Machine-learning estimates, not calculations

Crystal  Space group  Case  Theory  Remark  (+/0) defect level above the top of the valence band [eV]
4H-SiC  P63mc  Cl on Si's site next to a vacancy of Si  ML-estimated HSE06  shallow levels aren't counted  1.54